{"formula": "MgMnO4Sr", "sg": "P4_122", "xc": "ML-r2SCAN+U", "remark": "without LO-TO splitting", "highest-frequency Γ mode without LO–TO splitting [cm-1]": 749}
{"formula": "BiCuLa", "sg": "F-43m", "xc": "ML-r2SCAN", "remark": "without LO-TO splitting", "highest-frequency Γ mode without LO–TO splitting [cm-1]": 125}
{"formula": "F5FeNa2", "sg": "C2/c", "xc": "ML-PBEsol+U", "remark": "without LO-TO splitting", "highest-frequency Γ mode without LO–TO splitting [cm-1]": 545}
{"formula": "Mo2WO6", "sg": "P42/mnm", "xc": "ML-r2SCAN", "remark": "without LO-TO splitting", "highest-frequency Γ mode without LO–TO splitting [cm-1]": 809}